The (101) facet of Ho4BiS2 in Cmcm, no. 63 was studied in ML-RPBE, where its DFT-RPBE CO adsorption energy equals -2.26 eV. The (101) facet of Tl4SiGeTe6 in C2, no. 5 was studied in ML-DFT-r2SCAN, where its r²SCAN adsorption energy of Cl equals -0.50 eV. Within ML-RPBE, the (001) facet of LaPdAgGe2 in I-4m2, no. 119 is found to have an adsorption energy of atomic oxygen at the GGA-RPBE level of -1.24 eV. Within ML-RPBE, the (132) facet of Ba9Sb6OSe2 in Cm, no. 8 is found to have an adsorption energy of atomic nitrogen at the GGA-RPBE level of 0.76 eV. Within ML-DFT-r2SCAN, the (10-11) facet of HgAs2O6 in P-31m, no. 162 is found to have a r²SCAN adsorption energy of H of -0.49 eV. Within ML-RPBE, the (20-21) facet of Tc2Os3C in P-6m2, no. 187 is found to have an adsorption energy of atomic carbon at the GGA-RPBE level of 0.94 eV. Within ML-RPBE, the (130) facet of Li4Ba3P4 in Immm, no. 71 is found to have an adsorption energy of atomic carbon at the GGA-RPBE level of 3.44 eV. Within ML-BEEF-vdW, on RPBE's structures, the (101) facet of CaCu6Al6 in Immm, no. 71 is found to have a H adsorption energy (BEEF-vdW) of -0.34 eV.